Ba3Ca6MoW2N12 in P-1, no. 2; ML-DFT-r2SCAN; effective mass of a hole (m*h) 6.7 m_0
Ca4Mo2O9 in C2/c; ML-r2SCAN+U; effective mass of a hole (m*h) 8.5 m_0
SrCrO(BO3) in R3, no. 146; ML-r2SCAN+U; effective mass of a hole (m*h) 8.5 m_0
ZrZn3In6Se9S5 in P1; ML-HSE06 with spin-orbit coupling where it matters, averaged at 300 K, over all directions; average hole effective mass (HSE06) 0.97 m_0